Output of a DFT surrogate for possibly hypothetical materials.

formula & symmetry & theory & sunlight absorbed by an opaque piece [%] \\
\hline
CaPt3Al6 intermetallic & P21/m & ML-r2SCAN meta-GGA & 40.0 \\
Ca2Ni2In intermetallic & Cmmm & ML-r2SCAN meta-GGA & 37.0 \\